Crystal, Symmetry, Case, Functional, Remark, Result
Ba3AgRhO6, R-3c, -, ML-r2SCAN meta-GGA, without LO-TO splitting, maximum zone-center phonon frequency (no LO-TO splitting) 579 cm^-1
4H SiC(0001)A on P-4m2 InGaAs2(001) [zincblende (100)], -, -, ML-r²SCAN+rVV10, this method failed a lab check, W_sep 2.71 J/m²
cubic Ge4Ir4Ru3 (110), "I-43m, no. 217", -, ML-DFT (PBEsol), -, work function Φ 4.90 eV
cubic CeO4Pu2, "Fd-3m, no. 227", -, ML-r²SCAN+U, -, Drude plasma energy ħΩ_p 0.74 eV
tetragonal AgInSiTe4, "I-4, no. 82", -, ML-r²SCAN+rVV10, -, bulk modulus 31.2 GPa
trigonal AgCu2La3, "P-3m1, no. 164", -, ML-r²SCAN+rVV10, -, bulk modulus 57 GPa
Rb4PtC2I2, C2/m, -, ML-r²SCAN+rVV10, -, estimated bandgap energy 1.25 eV
tetragonal LaNiOP (110), "P4/nmm, no. 129", -, ML-r2SCAN meta-GGA, -, r²SCAN adsorption energy of CO -1.01 eV
tetragonal NSc4, "P4/mmm, no. 123", -, ML-r2SCAN meta-GGA, -, intrinsic resistivity at 300 K 68 μΩ cm
monoclinic HfO20Sn9, "C2/m, no. 12", Sn antisite on the O site, ML-HSE06 hybrid DFT, further charges may be stable, (+1/0) donor level above the valence band 2.85 eV
YRhSi2, Immm, "Si and Rh on each other's sites, charge: 0", ML-r2SCAN meta-GGA, -, close anti-site pair energy 1.69 eV
tetragonal AsCdK (001), "P4/nmm, no. 129", -, ML-r²SCAN+rVV10, -, IP 1.98 eV
orthorhombic AgGa4LaSrTe13, "Pnma, no. 62", -, ML-HSE06 hybrid DFT, -, estimated bandgap energy 1.22 eV
Mo3Sr on amorphous ZrO2, -, -, ML-r2SCAN meta-GGA, a learned potential made the glass, unrelaxed work of adhesion 2.69 J/m²
tetragonal FFeO2Sb, "P4/nmm, no. 129", -, ML-GW (G₀W₀@HSE06), -, estimated bandgap energy 2.11 eV
Se0.71As0.18Te0.11 glass, -, -, ML-r²SCAN+rVV10, a learned potential made the glass, per-atom formation energy 0.05 eV/atom